ML-r2SCAN+rVV10 gives ZrAg2RbKTe4 (space group P2) an effective mass of holes of 0.70 m₀.
ML-r2SCAN+rVV10 gives Ba3Ge2B6O16 (space group P-1) an effective mass of holes of 9.0 m₀.
ML-r2SCAN, without spin-orbit coupling, averaged at 300 K, over all directions predicts that PbBa2TeO6 (space group Fm-3m) has a direction-averaged hole mass of 0.63 m₀.
ML-r2SCAN meta-GGA predicts that PtFeKO6 (space group P312) has an effective mass of holes of 7.9 m₀.
ML-r2SCAN meta-GGA gives Y5Nb2Zn2BO15 (space group P21/c) an effective mass of holes of 7.4 m₀.
ML-r2SCAN+U predicts that MnP2O7 (space group P21) has an effective mass of holes of 8.0 m₀.
ML-r2SCAN+U gives CoCuSrF6 (space group C2) an effective mass of holes of 26.8 m₀.
ML-r2SCAN+rVV10 gives Lu2Tl4S5 (space group Pnma) an effective mass of holes of 0.57 m₀.
ML-r2SCAN+rVV10 gives ZnCd7NHTe8 (space group P-1) an effective mass of holes of 0.98 m₀.
ML-r2SCAN+rVV10 gives Si12Hg2Sb2H6OF10 (space group P-1) an effective mass of holes of 1.06 m₀.
ML-r2SCAN meta-GGA gives TiIn2Ag2O6 (space group C2/m) an effective mass of holes of 1.49 m₀.
ML-r2SCAN+U predicts that Ca3Ba2O5 (space group Cmc21) has an effective mass of holes of 3.3 m₀.
ML-r2SCAN meta-GGA predicts that SrHgAs2O7 (space group P-1) has an effective mass of holes of 3.07 m₀.
ML-r2SCAN+rVV10 predicts that C10H4I2 (space group P21/c) has an effective mass of holes of 3.5 m₀.
ML-r2SCAN+rVV10 predicts that HfAu2Te3 (space group C2/m) has an effective mass of holes of 0.41 m₀.
ML-HSE06 with spin-orbit coupling where it matters, averaged at 300 K, over all directions predicts that Ga7Ag16YB8S32 (space group I-4) has a HSE06 mean hole effective mass mh* of 2.05 m₀.
ML-r2SCAN+rVV10 predicts that AlSeBr (space group Pca21) has an effective mass of holes of 2.42 m₀.
ML-r2SCAN+rVV10 gives La2PbBr8 (space group C2/m) an effective mass of holes of 1.84 m₀.
ML-r2SCAN+rVV10 predicts that C15H18FBrO4S (space group P21) has an effective mass of holes of 12.3 m₀.
ML-r2SCAN meta-GGA predicts that LaBa8HO11 (space group P21/c) has an effective mass of holes of 3.3 m₀.
ML-r2SCAN meta-GGA predicts that TlSCN (space group Pbcm) has an effective mass of holes of 0.94 m₀.
ML-r2SCAN meta-GGA gives Cu2Si(PO4)2(OH)2·4H2O (space group P21/c) an effective mass of holes of 15.4 m₀.
ML-HSE06 with spin–orbit coupling gives GaAgSeS (space group Cc) an effective mass of holes of 0.69 m₀.
ML-r2SCAN+rVV10 gives AlBa3O3NH2 (space group Cmce) an effective mass of holes of 3.08 m₀.